Machine-learning estimates, not calculations

Compound & Symmetry & Case & Method & Result \\
\hline
alpha-GaN & - & O on N's site next to interstitial Fe & estimated HSE06 & binding energy at E_F = the conduction band's bottom 0.14 eV \\
fluorite CaF2 & - & complex of the Zn_Ca substitutional defect and a single C atom replacing F at nearest-neighbour separation & estimated HSE06 & association energy for C_F(-2) + Zn_Ca(-2) → C_F–Zn_Ca(-4) -0.4 eV \\
monoclinic Ga2O3 & - & complex of Ca at a Ga site and Si substituting for Ga & ML-HSE06 & binding energy with pair and constituents neutral 3.98 eV \\
4H-SiC & P63mc & gallium atom occupying a silicon site paired with a N_i interstitial & surrogate HSE06 & binding energy of the complex formed via Ga_Si(-1) + N_i(+1) → Ga_Si–N_i(0) 0.85 eV \\